Learned estimates of DFT results for possibly hypothetical materials.

La3Pd4 in R-3; ML-r²SCAN; mean interband ε2 from 800 to 2500 nm 34.5
VMoS4 in P-6m2, #187; ML-r²SCAN; interband ε2 (1.5 eV) 4.40